Estimated by a model fitted to DFT

Compound & Space group & System & Theory & Result \\
\hline
W & Im-3m & vacancy-assisted Cl on W sites (with V_W), bcc & surrogate r2SCAN & migration enthalpy 1.75 eV \\
GaSb & F-43m & interstitial Bi carrying total charge +1, zinc-blende & ML-predicted r2SCAN & diffusion barrier 1.15 eV \\
GaAs & - & -2 state of C interstitial, zinc-blende & surrogate HSE06 & migration enthalpy 1.09 eV \\
3C-SiC & - & Co_C–V_C complex with charge +2 & ML-r2SCAN & migration barrier 5.48 eV \\